Machine-learning estimates, not calculations

We ran ML-r²SCAN+rVV10 on Be(101̄0) (P6₃/mmc) deposited on Nb₃Pt(110) (Pm3̄n) and found that its work of separation is 4.78 J m⁻².
When P6/mmm SrAg5(11-21) on P6/mmm YCu5(10-10) is calculated with ML-r²SCAN+rVV10, the work of separation is 1.99 J m⁻².
We ran ML-r²SCAN+rVV10 on Cu₃Sn(100) (Pmmn) deposited on TiO₂(110) (P4₂/mnm) (remark: this method failed a lab check: work of separation) and found that its work of separation is 0.58 J m⁻².
When P63/mmc NbSe2(0001) on I-42d AgInSe2(101) is calculated with ML-r²SCAN+rVV10 (remark: this method failed a lab check: work of separation), the work of separation is 0.29 J m⁻².
We ran ML-r²SCAN+rVV10 on InAs(111)A (F4̄3m) deposited on SrCl₂(111) (Fm3̄m) and found that its work of separation is 0.26 J m⁻².
We ran ML-r²SCAN+rVV10 on Pm-3m RuAl(100) on Pnma LaAsTe(101) (remark: this method failed a lab check: work of separation) and found that its work of separation is 3.06 J m⁻².
When R-3m PtCoO2(01-12) on I4/mmm WSi2(001) is calculated with ML-r²SCAN+rVV10, the work of separation is 3.02 J m⁻².
We ran ML-r²SCAN+rVV10 on ScSi(001) (Cmcm) deposited on YOF(0001) (R3̄m) (remark: this method failed a lab check: work of separation) and found that its work of separation is 0.68 J m⁻².
When ThRh₃(100) (Pm3̄m) deposited on SnO(001) (P4/nmm) is calculated with ML-r²SCAN+rVV10 (remark: this method failed a lab check: work of separation), the work of separation is 2.36 J m⁻².
We ran ML-r²SCAN+rVV10 on MgSiAs₂(001) (I4̄2d) deposited on In₄Se₃(010) (Pnnm) and found that its work of separation is 0.56 J m⁻².
We ran ML-r²SCAN+rVV10 on Ba₂Nb₅O₉(001) (P4/mmm) deposited on Nb₂C(201) (Pnma) and found that its work of separation is 2.88 J m⁻².
We ran ML-r²SCAN+rVV10 on ZrMo₂(110) (Fd3̄m) deposited on WO₃(001) (P4/nmm) (remark: this method failed a lab check: work of separation) and found that its work of separation is 2.52 J m⁻².
When Im-3m Li(110) on R-3m PdCoO2(01-12) is calculated with ML-r²SCAN+rVV10, the work of separation is 2.63 J m⁻².
When Pm-3m LaCd(110) on I4/mmm Dy2O2Te(103) is calculated with ML-r²SCAN+rVV10 (remark: this method failed a lab check: work of separation), the work of separation is 1.5 J m⁻².
When RuAl(110) (Pm3̄m) deposited on MoSe₂(0001) (P6₃/mmc) is calculated with ML-r²SCAN+rVV10 (remark: this method failed a lab check: work of separation), the work of separation is 1.2 J m⁻².
When R-3 BiI3(0001) on F-43m AlP(111)A is calculated with ML-r²SCAN+rVV10, the work of separation is 0.75 J m⁻².
We ran ML-r²SCAN+rVV10 on TaO₂(100) (P4₂/mnm) deposited on ZnCN₂(110) (I4̄2d) (remark: this method failed a lab check: work of separation) and found that its work of separation is 0.96 J m⁻².
When BaTiO₃(110) (P4mm) deposited on ZnCN₂(110) (I4̄2d) is calculated with ML-r²SCAN+rVV10, the work of separation is 0.88 J m⁻².
We ran ML-r²SCAN+rVV10 on HfRu(110) (Pm3̄m) deposited on LaInO₃(100) (Pnma) (remark: this method failed a lab check: work of separation) and found that its work of separation is 3.29 J m⁻².
When the interface between Au(001) and WSi-terminated W5Si3-type W₅Si₃(110) is calculated with ML-r²SCAN+rVV10 (remark: this method has passed no lab check, and failed one on pairs that react), the work of separation is 3.41 J m⁻².
We ran ML-r²SCAN+rVV10 on FeNi₃(100) (Pm3̄m) deposited on HfH₂(112) (I4/mmm) and found that its work of separation is 3.5 J m⁻².
When LaMg₂(111) (Fd3̄m) deposited on MoO₂(101̄) (P2₁/c) is calculated with ML-r²SCAN+rVV10, the work of separation is 3.25 J m⁻².
When TiGa₃(001) (I4/mmm) deposited on Gd₂BiO₂(001) (I4/mmm) is calculated with ML-r²SCAN+rVV10, the work of separation is 2.72 J m⁻².
When F-43m AlSb(110) on Pm-3m LaAlO3(110) is calculated with ML-r²SCAN+rVV10, the work of separation is 1.18 J m⁻².
When the interface between Ti(0001) and rock salt-type HfN(001) is calculated with ML-r²SCAN+rVV10 (remark: this method has passed no lab check, and failed one on pairs that react), the work of separation is 3.64 J m⁻².
We ran ML-r²SCAN+rVV10 on Cu(100) (Fm3̄m) deposited on NbSe₃(001) (P2₁/m) and found that its work of separation is 1.5 J m⁻².
We ran ML-r²SCAN+rVV10 on P6/mmm ScB2(10-11) on P6/mmm TiB2(10-12) and found that its work of separation is 3.37 J m⁻².
We ran ML-r²SCAN+rVV10 on TiW(111) (Fd3̄m) [bcc (111)] deposited on HfRu(111) (Pm3̄m) and found that its work of separation is 6.82 J m⁻².
When PtSn₂(110) (Fm3̄m) deposited on YbHg(100) (Pm3̄m) is calculated with ML-r²SCAN+rVV10, the work of separation is 2.21 J m⁻².
When ScPt₃(100) (Pm3̄m) deposited on Sr₃GeO(100) (Pnma) is calculated with ML-r²SCAN+rVV10 (remark: this method failed a lab check: work of separation), the work of separation is 2.29 J m⁻².
We ran ML-r²SCAN+rVV10 on P6/mmm ZrB2(0001) on R-3m NaScO2(10-11) (remark: this method failed a lab check: work of separation) and found that its work of separation is 1.65 J m⁻².
When the interface between K(110) and rock salt-type LiF(110) is calculated with ML-r²SCAN+rVV10 (remark: this method failed a lab check: a work of adhesion's change between two substrates), the work of separation is 0.32 J m⁻².